Estimated by a model fitted to DFT

Compound	Symmetry	System	Theory	Remark	Transition level below conduction band (+1/0) [eV]
monoclinic HfO2	P21/c	interstitial Cu next to interstitial F	estimated hybrid DFT (HSE06)	shallow levels aren't counted	3.07